Neural-network predictions for known or invented materials

Q: What does ML-r²SCAN give for Sc3Mn3AlZnGa4 [P63/mmc, #194]?
A: The interband part of Im ε(ω) at a photon energy of 1 eV is 36.

Task: estimate the ML-r²SCAN result for Zr3Cu3Ir2 [P63/mcm].
Answer: interband part of Im ε(ω) at a photon energy of 1 eV 42

Q: What does ML-r²SCAN give for ScTi2NiIr [P-1]?
A: The interband part of Im ε(ω) at a photon energy of 1 eV is 37.

Q: What does ML-r²SCAN give for Sc3Co8Al [R3m, #160]?
A: The interband part of Im ε(ω) at a photon energy of 1 eV is 47.